Properties predicted by machine learning for materials that may not exist.

When the triclinic C30H48O (100) surface (P1) (from the bulk band edges) is calculated with ML-r²SCAN+rVV10, the ionization energy is 4.68 eV. When the rhombohedral Sr4PtO6 (11-20) surface (R-3c) (from the bulk band edges) is calculated with ML-HSE06 hybrid DFT, the ionization energy is 4.12 eV. When the orthorhombic RbLi2Sb (100) surface (Pmmn) (from the bulk band edges) is calculated with ML-HSE06 hybrid DFT, the ionization energy is 2.80 eV. We ran ML-r²SCAN+rVV10 on the tetragonal Al2GeTe (110) surface (I-42d) (from the bulk band edges) and found that its ionization energy is 5.08 eV. When the monoclinic RaBi2O4 (201) surface (C2/m) (from the bulk band edges) is calculated with ML-r²SCAN+rVV10, the ionization energy is 4.86 eV. When the (211) surface of CoAs2O6 (P42/mnm) (from the bulk band edges) is calculated with ML-r²SCAN+U, the ionization energy is 7.43 eV. When the orthorhombic Ba6Cu13O17 (110) surface (Ama2) (from the bulk band edges) is calculated with ML-r2SCAN meta-GGA, the ionization energy is 3.78 eV. When the orthorhombic Ga2HfO5 (010) surface (Cmc2_1) (from the bulk band edges) is calculated with ML-HSE06 hybrid DFT, the ionization energy is 9.13 eV. When the trigonal potassium hexafluorogermanate (10-10) surface (from the bulk band edges) is calculated with ML-HSE06 hybrid DFT, the ionization energy is 9.01 eV. We ran ML-r²SCAN+U on the monoclinic Ni3SnO5 (100) surface (C2) (from the bulk band edges) and found that its ionization energy is 5.71 eV. We ran ML-r²SCAN+U on the trigonal Mn4Ga2S6O25 (0001) surface (P-3) (from the bulk band edges) and found that its ionization energy is 6.17 eV. We ran ML-HSE06 hybrid DFT on the triclinic K4Rb2CdHg2Cl12 (001) surface (P-1) (from the bulk band edges) and found that its ionization energy is 6.91 eV. When the monoclinic Ba5HgO6 (10-1) surface (C2/m) (from the bulk band edges) is calculated with ML-r²SCAN+U, the ionization energy is 3.56 eV. When the triclinic TiNi4Ge3O12 (112) surface (P1) (from the bulk band edges) is calculated with ML-HSE06 hybrid DFT, the ionization energy is 7.95 eV. We ran ML-HSE06 hybrid DFT on the orthorhombic Mg3AlS4Br (011) surface (Pnma) (from the bulk band edges) and found that its ionization energy is 7.08 eV. When the rhombohedral Ba2PI (0001) surface (R-3m) (from the bulk band edges) is calculated with ML-HSE06 hybrid DFT, the ionization energy is 5.21 eV.